Within ML-r2SCAN meta-GGA, Gd$_8$Cr$_7$O$_{24}$ in P$\bar{1}$, No. 2 is found to have an electronic permittivity by r2SCAN of 6.8.